Estimates, from a fitted model

For each compound: ML-estimated linear thermal expansion coefficient [ppm/K]; ML-estimated energy of formation [eV/atom]
Ba0.15Sr0.85HfO3 is 7.4, -3.72
ErBe13 is 8.7, -0.18
YbAl13 is 17.7, -0.13
Li0.15Mg0.85 is 28.0, -0.04
P42/nmc Zr0.96Fe0.04O1.9091 is 10.3, -3.72
Pb0.8Ca0.001C1.199O3 is 23.0, -1.42
GeRh3 is 10.7, -0.36
Ga1.96NdPt0.04 is 13.4, -0.74
Dy0.6Bi0.4VO4 is 5.7, -2.66
MgPtF6 is 19.0, -2.36
Ca2NiB2O6 is 11.2, -2.77
PbAl2Si1.95Mo0.05O8 is 3.4, -2.97
CaFeSn4 is 17.6, -0.29
Bi6BrO16SmW2 is 11.4, -1.84
PrBiO3 is 12.1, -2.48
Nb0.9Pb0.1 is 8.5, -0.05
K2Ge4Te9 is 23.6, -0.38
RbAg8(Sm7O12)3 is 8.8, -3.02
Nd11O20 is 11.3, -3.48
Pm-3n V2.5Mo0.5Si is 8.0, -0.50
TaCoSn4SeS7 is 14.6, -0.62
ZnLa2S2F4 is 14.6, -3.26
NdO3S4 is 17.0, -1.63
Sn0.66Ce0.34O2 is 5.8, -2.54
Mn(AsS2)2 is 14.9, -0.44
Sr4ZrP4 is 12.7, -1.31
Na0.98Fe0.31Co0.69O2 is 11.1, -1.66
Sr3SN2 is 15.2, -1.22
Ca4ErDy3O10 is 10.0, -3.62
TiAg4Se4 is 13.2, -0.47
As2Ca3 is 16.1, -1.28
Li0.9Mg0.1 is 42.5, -0.02